1. L12 CoPd3(111): ML-DFT (r2SCAN) r2SCAN-calculated hydrogen adsorption energy ΔE_H -0.5 eV
2. MgIn2Al(112) (space group I-4m2, No. 119): ML-DFT (r2SCAN) r2SCAN-calculated sulfur adsorption energy ΔE_S -1.5 eV
3. Sc4Ti8Si3(011) (space group F222, No. 22): ML-RPBE hydrogen adsorption energy calculated with the RPBE functional -1.1 eV
4. CoPd4Pt(10-1) (space group P2_1/m, No. 11): an ML model of the study of adsorption in HSE06 (starting from r2SCAN's structures) hydrogen adsorption energy calculated with the HSE06 hybrid functional -0.6 eV
5. Mg3Te4(100) (space group C2/m, No. 12): ML-RPBE oxygen adsorption energy calculated with the RPBE functional 1.0 eV
6. Mg3CoSe4(201) (space group Pmc2_1, No. 26): an ML model of the study of adsorption in HSE06 (starting from r2SCAN's structures) hydrogen adsorption energy calculated with the HSE06 hybrid functional 1.1 eV
7. URuSb (space group F-43m), (100) surface: ML-DFT (r2SCAN) r2SCAN-calculated sulfur adsorption energy ΔE_S -1.8 eV
8. LaCoSn5(001) (space group P4/mmm, No. 123): ML-RPBE hydrogen adsorption energy calculated with the RPBE functional 0.4 eV